Machine-learning estimates, not calculations

the Pb(001)–NbN(110) interface was studied in ML-estimated r2SCAN+rVV10 (remark: this method has passed no lab check, and failed one on pairs that react), where its work of separation equals 1.59 J/m^2. the Al(111)–OsO₂(101) interface was studied in ML-estimated r2SCAN+rVV10 (remark: this method has passed no lab check, and failed one on pairs that react), where its work of separation equals 3.26 J/m^2. Hf(0001) on In2O3(0001) (corundum structure) was studied in ML-estimated r2SCAN+rVV10 (remark: this method failed a lab check: a work of adhesion's change between two substrates), where its work of separation equals 4.9 J/m^2. Within ML-estimated r2SCAN+rVV10, TiSe(101̄0) [P6₃/mmc] covered by Ta₃Al₂C(110) [P4₁32] is found to have a work of separation of 2.59 J/m^2. Na₂S(111) [Fm3̄m] covered by GaGeTe(0001) [R3̄m] was studied in ML-estimated r2SCAN+rVV10, where its work of separation equals 0.22 J/m^2. Within ML-estimated r2SCAN+rVV10, the Re(0001)–KMgF₃(110) interface (remark: this method failed a lab check: a work of adhesion's change between two substrates) is found to have a work of separation of 0.58 J/m^2. Within ML-estimated r2SCAN+rVV10, Fd-3m MgSc2S4(110) on Fm-3m CaF2(110) is found to have a work of separation of 0.46 J/m^2. BaSnF₆(101̄0) [R3̄] covered by SiO₂(100) [I4̄2d] was studied in ML-estimated r2SCAN+rVV10, where its work of separation equals 1.5 J/m^2. ScRh₃(111) [Pm3̄m] covered by ZrSi(001) [Cmcm] was studied in ML-estimated r2SCAN+rVV10, where its work of separation equals 4.02 J/m^2. Pm-3m MgAg(100) on P-3m1 CaCd2Sb2(0001) was studied in ML-estimated r2SCAN+rVV10 (remark: this method failed a lab check: work of separation), where its work of separation equals 1.18 J/m^2. Within ML-estimated r2SCAN+rVV10, AlAs(110) [F4̄3m] covered by Al₂O₃(100) [C2/m] is found to have a work of separation of 0.58 J/m^2. the Pt₃Sn(111)–BaO-terminated BaSnO₃(001) interface was studied in ML-estimated r2SCAN+rVV10 (remark: this method failed a lab check: a work of adhesion's change between two substrates), where its work of separation equals 0.76 J/m^2.